Estimates, from a fitted model

Example 2.3. AlSn₀.₈Si₀.₂Se₃ has an ML-estimated bandgap of 2.51 electronvolts.